ML estimates for real and hypothetical materials (not calculations).

formula  symmetry  theory  shear modulus [GPa]
Li5La2Ga8W5Au  R3  ML-DFT-r2SCAN  56